Surrogate-model predictions

We ran ML-predicted HSE06 on a H interstitial next to a vanadium interstitial in 4H-silicon carbide (remark: shallow levels aren't counted) and found that its charge-state transition level (2+/+) under the CBM is 2.12 eV. When a W atom occupying a Hf site next to a Cu atom at an interstitial site in ferroelectric orthorhombic HfO2 is calculated with surrogate HSE06 (remark: shallow levels aren't counted), the +2/+1 ionization level above the VBM is 3.25 eV.